Surrogate-model predictions

| crystal | method | remark | result |
|---|---|---|---|
| P-3m1 PtSe2(0001) on C2/m NbSb2(20-1) | ML-predicted r²SCAN+rVV10 | - | interface separation energy 0.5 J/m^2 |
| P41212 SiO2(001) on Pna21 LiB3O5(100) | ML-predicted r²SCAN+rVV10 | - | interface separation energy 1.8 J/m^2 |
| hexagonal MoC(10-10) on cubic GaAs(110) | ML-predicted r²SCAN+rVV10 | this method failed a lab check: work of separation | interface separation energy 1.7 J/m^2 |
| orthorhombic Ru5Si3(010) on cubic HoMg(100) | ML-predicted r²SCAN+rVV10 | - | interface separation energy 3.8 J/m^2 |
| CoAl(110) on Ti2N(101) (anti-rutile structure) | ML-predicted r²SCAN+rVV10 | this method has passed no lab check, and failed one on pairs that react | work of interfacial separation per unit area 3.1 J/m^2 |
| TaN(10-11) [P-6m2] on orthorhombic Ni2Si(100) | ML-predicted r²SCAN+rVV10 | - | interface separation energy 4.5 J/m^2 |
| orthorhombic Cu3PSe4(010) on orthorhombic BaZnOS(010) | ML-predicted r²SCAN+rVV10 | - | interface separation energy 0.7 J/m^2 |
| P4/mmm CuAu(110) on Fm-3m SrF2(110) | ML-predicted r²SCAN+rVV10 | this method failed a lab check: work of separation | interface separation energy 0.5 J/m^2 |
| orthorhombic Cu3Sn(021) on cubic Cr(100) | ML-predicted r²SCAN+rVV10 | - | interface separation energy 2.7 J/m^2 |
| I41/amd Mo2N(001) on Fm-3m GdSb(100) | ML-predicted r²SCAN+rVV10 | - | interface separation energy 3 J/m^2 |
| cubic Rh(100) on orthorhombic Sb2S3(101) | ML-predicted r²SCAN+rVV10 | this method failed a lab check: work of separation | interface separation energy 2.8 J/m^2 |
| TaN(10-11) [P-6m2] on cubic Ra(110) | ML-predicted r²SCAN+rVV10 | - | interface separation energy 1.5 J/m^2 |
| cubic BaF2(110) on orthorhombic NdGaO3(001) | ML-predicted r²SCAN+rVV10 | - | interface separation energy 0.9 J/m^2 |
| cubic Ni3Si(111) on hexagonal Re(0001) | ML-predicted r²SCAN+rVV10 | - | interface separation energy 4.9 J/m^2 |
| tetragonal Gd2BiO2(101) on rhombohedral KLuS2(0001) | ML-predicted r²SCAN+rVV10 | this method failed a lab check: work of separation | interface separation energy 0.9 J/m^2 |
| cubic LaPb3(110) on cubic Nb(110) | ML-predicted r²SCAN+rVV10 | - | interface separation energy 2.2 J/m^2 |
| P63/mmc Ru(0001) on P4/mbm Mo3B2(110) | ML-predicted r²SCAN+rVV10 | - | interface separation energy 5.9 J/m^2 |
| R-3m PtTe(0001) on R-3m Pt3Te4(0001) | ML-predicted r²SCAN+rVV10 | - | interface separation energy 0.7 J/m^2 |
| cubic Nb3Te(111) on orthorhombic MgB4(100) | ML-predicted r²SCAN+rVV10 | this method failed a lab check: work of separation | interface separation energy 2.9 J/m^2 |
| trigonal Ti2O(10-10) on cubic Li(100) | ML-predicted r²SCAN+rVV10 | - | interface separation energy 1.9 J/m^2 |
| Ir(001) on ZrSi(111) | ML-predicted r²SCAN+rVV10 | this method has passed no lab check, and failed one on pairs that react | work of interfacial separation per unit area 5 J/m^2 |
| orthorhombic Zr2Se(100) on hexagonal CaIn2P2(0001) | ML-predicted r²SCAN+rVV10 | this method failed a lab check: work of separation | interface separation energy 1.5 J/m^2 |
| rhombohedral Bi(01-12) on cubic RhSi(100) | ML-predicted r²SCAN+rVV10 | - | interface separation energy 1.5 J/m^2 |
| monoclinic TiO(20-1) on cubic Fe(110) | ML-predicted r²SCAN+rVV10 | - | interface separation energy 3.6 J/m^2 |